ML estimates for known or invented materials (not simulated directly):

GaAsS₄ (I4̄) | ML-DFT-r2SCAN | predicted bandgap energy: 2.13 eV